Estimates for ideal, clean interfaces

Q: What does surrogate r2SCAN+rVV10 give for a film of InGaAs$_2$(100) [zincblende (110)] on ZnAl$_2$O$_4$(110)?
A: The ideal work of separation (W$_{sep}$) is 1.1 J m-2.

Q: What does surrogate r2SCAN+rVV10 give for Co(0001) on WB(112) (α-MoB structure) (remark: this method has passed no lab check, and failed one on pairs that react)?
A: The separation work is 4.3 J m-2.